README: all listed values are machine-learned estimates of what the stated method would give and should not be cited as calculations or measurements. Some random noise has been added.

The predicted binding energy (drop in energy from two distant neutral defects to one neutral pair) for SiGe, ordered as zinc blende (the real alloy is random) with one C atom in an interstitial position sitting right next to substitutional Bi on the Si site, using surrogate HSE06, is 1.3 eV.
With the surrogate HSE06 functional, the overall cluster binding energy (all species neutral, positive when more stable than the fully separated parts) for a monovacancy with one Sb and one Be substituted in its first shell in silicon works out to 2.71 eV.
For one Co atom in an interstitial position trapped by a dopant-vacancy complex of composition Mg3V in germanium (remark: all defects neutral), the interstitial trapping energy expected from surrogate HSE06 is 2.2 eV.
Evaluating the pairing energy (isolated neutral defects minus neutral pair, positive if bound) for In at a site normally held by Si and substitutional Ni on the Si site on neighbouring sites in silicon with surrogate HSE06 gives about 0.5 eV.
Property: total association energy (energy released when the vacancy and all dopants come together, all species neutral); system: a single B3BeV defect in Si (Fd-3m); surrogate HSE06 value: 3.14 eV.
If surrogate HSE06 is used for the vacancy-centred NGeV cluster in Si, the resulting total neutral-cluster binding energy is about 3.2 eV.
When a cluster of one Sb and one C substituted next to a vacancy in germanium is treated with surrogate HSE06, the total binding energy (neutral cluster relative to all its separate neutral parts, positive if bound) is 2.00 eV.
The short answer is that the surrogate HSE06 neutral binding energy (referenced to the two isolated neutral defects, positive if pairing is favoured) for the nearest-neighbour configuration of W at a site normally held by Si and Au at an interstitial site in SiGe is 2.5 eV.
Surrogate HSE06 binding energy (energy released when two neutral defects form a neutral pair) for substitutional C on the Ge site next to one Bi atom in place of a host Ge atom in SiGe: about 0.63 eV.
What does surrogate HSE06 give for the neutral binding energy (referenced to the two isolated neutral defects, positive if pairing is favoured) of the Sc_Si substitutional defect next to a single Re atom replacing Si in SiGe? 0.80 eV.
The entry for interstitial Mn added to a dopant-vacancy complex of composition Bi3V in Ge records the surrogate HSE06 interstitial binding energy (relative to the existing neutral cluster and a distant neutral interstitial, positive if bound) as 1.2 eV.
For the neutral-state binding energy for the 1NN complex of interstitial Cu with Sb on the Si sublattice in Si (Fd-3m), the surrogate HSE06 value is about 0.0 eV.
Our surrogate HSE06 estimate of the binding energy of the added interstitial for the Zr_i defect bound to a single Al4V defect in Si (Fd-3m) (remark: all defects neutral) is 1.4 eV.
The neutral-state binding energy for one Na atom in an interstitial position immediately neighbouring substitutional Zr on the Ge site in SiGe, ordered as zinc blende (the real alloy is random), according to surrogate HSE06, is 0.72 eV.
Going by surrogate HSE06, the total binding energy (neutral cluster relative to all its separate neutral parts, positive if bound) for a vacant site bordered by three Bi and one Sb in substitutional positions in silicon should be 6.4 eV.
Note on a pair of adjacent defects in Si (Fd-3m) comprising Co at a site normally held by Si and a single N interstitial (remark: all defects neutral): binding energy with surrogate HSE06 is 1.4 eV.
We report the surrogate HSE06 pair binding strength (energy by which the neutral pair lies below its separate neutral constituents) for Ge (Fd-3m) with As substituting for Ge sitting right next to the Fe interstitial as 0.7 eV.
For the nearest-neighbour pair of a single P atom replacing Ge and a single N interstitial in SiGe, ordered as zinc blende (the real alloy is random), the pair binding energy (energy of the isolated neutral defects minus that of the neutral pair) expected from surrogate HSE06 is about 1.7 eV.
